Co2FeAl (111) on a CaTiSiO5 (100) substrate by ML-r²SCAN+rVV10 (remark: this method failed a lab check) => work of separation 1.37 J m⁻²
CaP (10-10) on a NiCl2 (0001) substrate, coincidence cell 2 by ML-r²SCAN+rVV10 (remark: this method failed a lab check) => work of separation 0.70 J m⁻²
FeAs2 (001) on a CaAl4O7 (100) substrate by ML-r²SCAN+rVV10 (remark: this method failed a lab check) => work of separation 0.80 J m⁻²
BaSiN2 (010) on an AgAlS2 (101) substrate by ML-r²SCAN+rVV10 (remark: this method failed a lab check) => work of separation 0.60 J m⁻²
InAs (111)A on a CuAlS2 (110) substrate, coincidence cell 2 by ML-r²SCAN+rVV10 (remark: this method failed a lab check) => work of separation 0.60 J m⁻²
BeS (110) on a hexagonal BN (0001) substrate by ML-r²SCAN+rVV10 (remark: this method failed a lab check) => work of separation 0.27 J m⁻²
Ba2Nb5O9 (001) on a WB2 (0001) substrate by ML-r²SCAN+rVV10 (remark: this method failed a lab check) => work of separation 2.33 J m⁻²
Al5C3N (0001) on a La2O2S (01-11) substrate by ML-r²SCAN+rVV10 (remark: this method failed a lab check) => work of separation 0.83 J m⁻²